Surrogate-model predictions

CaTi$_2$O$_4$(001) (Cmcm)/NdSb(100) (Fm$\bar{3}$m) junction; estimated r2SCAN+rVV10; interface separation energy 1.11 J m-2
Pt3Sn(111) on CaCO3(10−14) (calcite structure); estimated r2SCAN+rVV10 (remark: this method failed a lab check: a work of adhesion's change between two substrates); work of interfacial separation per unit area 0.66 J m-2
PtSn$_2$(110) (Fm$\bar{3}$m)/ZnSnP$_2$(110) (I$\bar{4}$2d) junction; estimated r2SCAN+rVV10 (remark: this method failed a lab check: work of separation); interface separation energy 1.03 J m-2
MgB$_2$(0001) (P6/mmm)/Al(111) (Fm$\bar{3}$m) junction; estimated r2SCAN+rVV10; interface separation energy 3.36 J m-2
Mo(110) (Im$\bar{3}$m)/NaBr(100) (Fm$\bar{3}$m) junction; estimated r2SCAN+rVV10 (remark: this method failed a lab check: work of separation); interface separation energy 0.48 J m-2
MgAu(110) (Pm$\bar{3}$m)/Ca$_4$Sb$_2$O(001) (I4/mmm) junction; estimated r2SCAN+rVV10 (remark: this method failed a lab check: work of separation); interface separation energy 1.09 J m-2
Ba$_3$As$_2$O$_8$(01$\bar{1}$2) (R$\bar{3}$m)/MgWO$_4$(010) (P2/c) junction; estimated r2SCAN+rVV10; interface separation energy 0.69 J m-2
R-3m NaErS2(10-14) on P-43m Cu3NbSe4(110); estimated r2SCAN+rVV10; interface separation energy 0.69 J m-2
Im-3m K(111) on R-3m Sb(0001); estimated r2SCAN+rVV10; interface separation energy 0.72 J m-2
P4/mmm NbIr(110) on Cmcm YGe3(001); estimated r2SCAN+rVV10; interface separation energy 3.84 J m-2
NaHF$_2$(01$\bar{1}$2) (R$\bar{3}$m)/SnO$_2$(110) (P4$_2$/mnm) junction; estimated r2SCAN+rVV10; interface separation energy 0.95 J m-2
Ta$_2$GaC(0001) (P6$_3$/mmc)/TmAu(111) (Pm$\bar{3}$m) junction; estimated r2SCAN+rVV10; interface separation energy 3.29 J m-2
GaN(10$\bar{1}$0) (P6$_3$mc)/K$_3$Bi(10$\bar{1}$0) (P6$_3$/mmc) junction; estimated r2SCAN+rVV10; interface separation energy 0.91 J m-2
WC(10$\bar{1}$0) (P$\bar{6}$m2)/Ni$_3$S$_2$(10$\bar{1}$1) (R32) junction; estimated r2SCAN+rVV10; interface separation energy 2.45 J m-2
TiW(110) (Fd$\bar{3}$m) [bcc (110)]/Pd$_3$B(001) (Pnma) junction; estimated r2SCAN+rVV10; interface separation energy 4.42 J m-2
YRh$_2$(110) (Fd$\bar{3}$m)/W(100) (Pm$\bar{3}$n) junction; estimated r2SCAN+rVV10; interface separation energy 5.09 J m-2
Pd$_2$Si(10$\bar{1}$0) (P$\bar{6}$2m)/Mo(110) (Im$\bar{3}$m) junction; estimated r2SCAN+rVV10; interface separation energy 4.27 J m-2
Y$_2$BiO$_2$(001) (I4/mmm)/Nb$_2$GaC(0001) (P6$_3$/mmc) junction; estimated r2SCAN+rVV10; interface separation energy 3.11 J m-2
LiPd(10$\bar{1}$0) (P$\bar{6}$m2)/PbClF(001) (P4/nmm) junction; estimated r2SCAN+rVV10 (remark: this method failed a lab check: work of separation); interface separation energy 0.88 J m-2
As$_2$Te$_3$(100) (C2/m)/HfO$_2$(110) (Fm$\bar{3}$m) junction; estimated r2SCAN+rVV10; interface separation energy 0.28 J m-2
I4/mcm Nb5Ge3(211) on Pnma HfSi(001); estimated r2SCAN+rVV10; interface separation energy 3.74 J m-2
V$_2$C(110) (Pbcn)/ScNi$_2$(100) (Fd$\bar{3}$m) junction; estimated r2SCAN+rVV10; interface separation energy 4.36 J m-2
Sr$_3$As$_4$(110) (Fdd2)/Ga$_2$Te$_5$(121) (I4/m) junction; estimated r2SCAN+rVV10; interface separation energy 0.7 J m-2
Ag(001) on NbB(010) (CrB structure); estimated r2SCAN+rVV10 (remark: this method has passed no lab check, and failed one on pairs that react); work of interfacial separation per unit area 2.76 J m-2
IrGe(011) (Pnma)/BeO(10$\bar{1}$0) (P6$_3$mc) junction; estimated r2SCAN+rVV10 (remark: this method failed a lab check: work of separation); interface separation energy 0.7 J m-2
Sc$_2$O$_2$S(0001) (P6$_3$/mmc)/MoO$_3$(100) (Pnma) junction; estimated r2SCAN+rVV10; interface separation energy 0.37 J m-2
NdPt$_2$(100) (Fd$\bar{3}$m)/BaTiO$_3$(100) (P4mm) junction; estimated r2SCAN+rVV10 (remark: this method failed a lab check: work of separation); interface separation energy 2.89 J m-2
Rh$_2$P(100) (Fm$\bar{3}$m)/TaB$_2$(0001) (P6/mmm) junction; estimated r2SCAN+rVV10; interface separation energy 6.09 J m-2
Pt(111)/Co-terminated CoSi(111) (FeSi type) interface; estimated r2SCAN+rVV10 (remark: this method has passed no lab check, and failed one on pairs that react); work of interfacial separation per unit area 3.84 J m-2
Fm-3m ThN(100) on P4/mbm Hf3Si2(100); estimated r2SCAN+rVV10; interface separation energy 2.99 J m-2
YH$_2$(111) (Fm$\bar{3}$m)/PbTi$_3$O$_7$(001) (P2$_1$/m) junction; estimated r2SCAN+rVV10 (remark: this method failed a lab check: work of separation); interface separation energy 2.28 J m-2
TaS$_2$(0001) (P6$_3$/mmc)/Bi$_2$TeO$_5$(100) (Aem2) junction; estimated r2SCAN+rVV10 (remark: this method failed a lab check: work of separation); interface separation energy 0.38 J m-2